None of the values below was calculated or measured; each is a machine-learned estimate of what the named method would yield. Some random noise has been added.

Checked the surrogate HSE06 pairing energy (isolated neutral defects minus neutral pair, positive if bound) for the Sb-on-O substitution and W occupying one Al site on neighbouring sites in α-Al2O3 and got 1.1 eV.
Using surrogate r2SCAN+rVV10, we find that the relaxed film-substrate work of separation for Al(001) in contact with LaScO3(100) (orthorhombic perovskite structure) across an interface containing 4.4e14 atoms/cm² of P (remark: this method failed a lab check: a work of adhesion's change between two substrates) is 1.3 J/m².
Surrogate HSE06 | the 1NN complex of a single Fe interstitial with vanadium at an interstitial site in AlN (P63mc) | pair dissociation energy (energy needed to split the neutral pair into isolated neutral defects) | 1.07 eV
Result for one O atom adsorbed on the sheet and a single P atom replacing Se side by side in monolayer WSe2 (remark: all defects neutral), surrogate HSE06 level, defect-pair binding energy: 2.2 eV.
For the Ag(001)/rock salt-type TaN(110) interface with N at 7.3 atoms per nm² (remark: this method has passed no lab check, and failed one on pairs that react), the relaxed separation work expected from surrogate r2SCAN+rVV10 is 1.26 J/m2.
Surrogate r2SCAN+rVV10 | a layer of TiAl(101) on a substrate of ZrO2-ended BaZrO3(001) (cubic perovskite structure) with B at an areal density of 8.0 nm^-2 sandwiched between them (remark: this method failed a lab check: a work of adhesion's change between two substrates) | relaxed film-substrate work of separation | 1.4 J/m2
If you need the minimum segregation energy (interface minus semiconductor interior, at the most favourable site) for a single Mn interstitial where Ta meets Si(110) (remark: an idealized interface), surrogate r2SCAN gives -2.51 eV.
Checked the surrogate HSE06 defect-defect binding energy for the vanadium-on-Ge substitution and As occupying one Si site in adjacent positions in the SiGe (F-43m) lattice (remark: all defects neutral) and got 1.2 eV.
